Estimates, from a fitted model

Ca$_{3}$GdO$_{16}$Se$_{2}$V$_{3}$ — ML-estimated refractive index: 1.89